Estimated by a model fitted to DFT

Formula	Space group	System	Method	Remark	Result
monoclinic ZrO2	P21/c	C on O's site next to interstitial Co	ML-estimated hybrid DFT (HSE06)	shallow levels aren't counted	(1−/0) defect level below the bottom of the conduction band 1.91 eV
beta-Ga2O3	C2/m	Ca on Ga's site next to Mo on Ga's site	surrogate hybrid DFT (HSE06)	-	pairing energy (positive means attraction) for (Ca_{Ga}–Mo_{Ga})^•• formed from Ca_{Ga}′ + Mo_{Ga}^••• 1.31 eV
cubic yttrium oxide	-	Nb-Y pair (Nb_{Y}–Y_{i})	ML-hybrid DFT (HSE06)	shallow levels aren't counted	(4+/5+) defect level above the top of the valence band 2.6 eV
θ-alumina	C2/m, no. 12	Be-P pair (Be_{Al}–P_{O})	ML-hybrid DFT (HSE06)	shallow levels aren't counted	(2+/4+) defect level above the top of the valence band 1.18 eV
MgO (magnesium oxide)	Fm-3m, no. 225	Co-Li pair (Co_{i}–Li_{i})	estimated hybrid DFT (HSE06)	shallow levels aren't counted	(1+/2+) defect level above the top of the valence band 4.96 eV
Y3Al5O12 (YAG)	Ia-3d, no. 230	diffusion of interstitial Br, garnet, charge state +1	estimated hybrid DFT (HSE06)	-	migration barrier 1.18 eV
2H-aluminum nitride	-	Si-Ti pair (Si_{N}–Ti_{Al})	estimated hybrid DFT (HSE06)	-	pairing energy (positive means attraction) for neutral pair from neutral constituents 2.44 eV
4H-SiC	P63mc	F on C's site next to Ta on Si's site	ML-hybrid DFT (HSE06)	-	pairing energy (positive means attraction) for (F_{C}–Ta_{Si})^• formed from F_{C}^• + Ta_{Si}^× 1.38 eV
C (carbon)	Fd-3m, no. 227	C-vacancy-assisted migration of C-site Cr, diamond-cubic, charge state 0	ML-hybrid DFT (HSE06)	-	migration barrier 7.81 eV
cubic zinc sulfide	-	N-N pair (N_{S}–N_{i})	ML-estimated hybrid DFT (HSE06)	shallow levels aren't counted	(0/1+) defect level above the top of the valence band 0.84 eV
TiO2	I41/amd	Co migration by the interstitial mechanism, anatase, charge +2	surrogate DFT (r2SCAN)	-	migration barrier 0.71 eV
wurtzite gallium nitride	-	In-Fe pair (In_{Ga}–Fe_{i})	surrogate hybrid DFT (HSE06)	-	pairing energy (positive means attraction) for (In_{Ga}–Fe_{i})^•• formed from In_{Ga}^× + Fe_{i}^•• 0.04 eV
bromellite (beryllium oxide)	-	Ta-Be pair (Ta_{Be}–Be_{i})	ML-estimated hybrid DFT (HSE06)	-	pairing energy (positive means attraction) for (Ta_{Be}–Be_{i})′ formed from Ta_{Be}′ + Be_{i}^× 3.2 eV
zinc blende indium phosphide	F-43m, no. 216	Ga-Si pair (Ga_{In}–Si_{In})	ML-hybrid DFT (HSE06)	-	pairing energy (positive means attraction) for neutral pair from neutral constituents -0.04 eV
bixbyite indium oxide	-	N-Ni pair (N_{O}–Ni_{i})	estimated hybrid DFT (HSE06)	-	pairing energy (positive means attraction) for (N_{O}–Ni_{i})^•••••• formed from N_{O}^•••• + Ni_{i}^•• -2.46 eV
zinc blende GeSi	F-43m, no. 216	Mg-Sb pair (Mg_{Si}–Sb_{Si}), ordered mixed crystal	ML-estimated hybrid DFT (HSE06)	-	pairing energy (positive means attraction) for Fermi level at the valence band maximum 0.19 eV
LaAlO3 (lanthanum aluminate)	R-3c, no. 167	diffusion of interstitial Ge, rhombohedral, charge state +4	estimated hybrid DFT (HSE06)	-	migration barrier 1.84 eV
hexagonal lanthanum oxide	-	C-C pair (C_{O}–C_{O})	surrogate hybrid DFT (HSE06)	shallow levels aren't counted	(4+/6+) defect level above the top of the valence band 2.18 eV
wurtzite ZnO	P63mc	S on O's site next to interstitial Cl	ML-estimated hybrid DFT (HSE06)	-	pairing energy (positive means attraction) for (S_{O}–Cl_{i})^• formed from S_{O}^× + Cl_{i}^• 0.07 eV
α-quartz SiO2	P3221	Ga on Si's site next to Sb on Si's site	ML-hybrid DFT (HSE06)	shallow levels aren't counted	(2−/0) defect level above the top of the valence band 5.7 eV
Si (silicon)	Fd-3m, no. 227	diffusion of interstitial Nb, diamond-cubic, charge state +1	ML-DFT (r2SCAN)	-	migration barrier 2.02 eV
GaAs (gallium arsenide)	F-43m, no. 216	diffusion of interstitial Mg, zinc-blende, charge state 0	surrogate DFT (r2SCAN)	-	migration barrier 1.25 eV
rutile SnO2	P42/mnm	C on O's site next to interstitial K	estimated hybrid DFT (HSE06)	-	pairing energy (positive means attraction) for (C_{O}–K_{i})^× formed from C_{O}′ + K_{i}^• 0.5 eV
cubic Sc2O3	Ia-3	Cl on O's site next to N on O's site	ML-predicted hybrid DFT (HSE06)	-	pairing energy (positive means attraction) for (Cl_{O}–N_{O})′′ formed from Cl_{O}′ + N_{O}′ -0.02 eV
beta-Si3N4	P63/m	C on N's site next to I on N's site	ML-estimated hybrid DFT (HSE06)	-	pairing energy (positive means attraction) for (C_{N}–I_{N})^••• formed from C_{N}^• + I_{N}^•• -0.49 eV
HfO2 (hafnium oxide)	Pca21, no. 29	vacancy-Na pair (V_{Hf}–Na_{i})	estimated hybrid DFT (HSE06)	-	pairing energy (positive means attraction) for (V_{Hf}–Na_{i})^× formed from V_{Hf}′ + Na_{i}^• 1.95 eV
HfZrO4 (HZO)	Pc, no. 7	Ga-O pair (Ga_{Zr}–O_{i}), ordered mixed crystal	surrogate hybrid DFT (HSE06)	-	pairing energy (positive means attraction) for (Ga_{Zr}–O_{i})^•• formed from Ga_{Zr}^× + O_{i}^•• 0.92 eV
hafnon (hafnium silicate)	-	B-Zr pair (B_{Si}–Zr_{Hf})	ML-estimated hybrid DFT (HSE06)	-	pairing energy (positive means attraction) for (B_{Si}–Zr_{Hf})′′ formed from B_{Si}′ + Zr_{Hf}′ -0.26 eV
YOF (yttrium oxyfluoride)	R-3m, no. 166	diffusion of interstitial Ca, rhombohedral, charge state +2	surrogate DFT (r2SCAN)	-	migration barrier 1.82 eV
Si2N2O (disilicon dinitride oxide)	Cmc21, no. 36	N-W pair (N_{O}–W_{Si})	estimated hybrid DFT (HSE06)	shallow levels aren't counted	(1−/0) defect level above the top of the valence band 4.33 eV
zinc blende ZnSe	-	Ca-Si pair (Ca_{Zn}–Si_{Se})	ML-hybrid DFT (HSE06)	shallow levels aren't counted	(2−/1−) defect level below the bottom of the conduction band 0.76 eV
2H-WS2	P63/mmc	Br on S's site next to a vacancy of S	ML-hybrid DFT (HSE06)	-	pairing energy (positive means attraction) for Fermi level in the middle of the gap 0.23 eV